Estimated by a model fitted to DFT

cubic MgCu2(111) deposited on hexagonal YCo5(0001) by surrogate r2SCAN+rVV10 => work of interfacial separation 3.93 J m-2
Im-3m Fe(110) on P3121 BaZnO2(10-12) by surrogate r2SCAN+rVV10 (remark: this method failed a lab check: work of separation) => work of interfacial separation 2.07 J m-2
orthorhombic ScGe2(021) deposited on cubic LaRu2(110) by surrogate r2SCAN+rVV10 => work of interfacial separation 3.45 J m-2
cubic Pt(100) deposited on cubic ScAuSn(100) by surrogate r2SCAN+rVV10 (remark: this method failed a lab check: work of separation) => work of interfacial separation 3.89 J m-2
monoclinic CuAl(11-2) deposited on orthorhombic SrH2(011) by surrogate r2SCAN+rVV10 (remark: this method failed a lab check: work of separation) => work of interfacial separation 1.64 J m-2
ZnWO4(010)–Ca(111) interface by surrogate r2SCAN+rVV10 (remark: this method failed a lab check: a work of adhesion's change between two substrates) => work of separation (WoS) 1.88 J m-2
I4/mcm Ir3Si(101) on Pnma PbBr2(001) by surrogate r2SCAN+rVV10 (remark: this method failed a lab check: work of separation) => work of interfacial separation 1 J m-2
HfSi(210)–NiAl(110) interface by surrogate r2SCAN+rVV10 (remark: this method has passed no lab check, and failed one on pairs that react) => work of separation (WoS) 2.89 J m-2
cubic GeTe(100) deposited on cubic SrS(100) by surrogate r2SCAN+rVV10 => work of interfacial separation 0.64 J m-2
tetragonal Mo5Si3(100) deposited on cubic ScNi2(100) by surrogate r2SCAN+rVV10 => work of interfacial separation 4.34 J m-2
Immm K2PtS2(011) on Pmc21 AlInN2(010) [wurtzite (10-10)] by surrogate r2SCAN+rVV10 => work of interfacial separation 0.73 J m-2
tetragonal CuAl2(101) deposited on tetragonal NbPd3(001) by surrogate r2SCAN+rVV10 => work of interfacial separation 3.66 J m-2
hexagonal Mo2GaC(0001) deposited on cubic ZnSe(111)B by surrogate r2SCAN+rVV10 (remark: this method failed a lab check: work of separation) => work of interfacial separation 2.68 J m-2
orthorhombic Fe3Al2Si4(010) deposited on tetragonal TiAl(101) by surrogate r2SCAN+rVV10 => work of interfacial separation 3.01 J m-2
cubic Ni(111) deposited on monoclinic MoO2(010) by surrogate r2SCAN+rVV10 => work of interfacial separation 1.78 J m-2
Zr-ended CaZrO3(010)–Mg(0001) interface by surrogate r2SCAN+rVV10 (remark: this method failed a lab check: a work of adhesion's change between two substrates) => work of separation (WoS) 0.97 J m-2